Estimates, from a fitted model

For each compound: ML-estimated longitudinal acoustic velocity [km/s]; ML-estimated atomic volume [Å³]; ML-estimated Debye θ [K]
Ru2S3: 6.5 15.1 460
VZn0.5B1.5: 8.7 9.5 809
ZrPSe3: 3.37 25 207
Zr0.94Mn0.06: 4.31 23 236
MnGeSe3: 3.28 24 203
Ca3Ir2(SiO4)3 (Ia-3d): 6.8 11.2 551
KCe(FeAs)4: 4.18 19.0 270
I3NaTl2: 2.09 38 109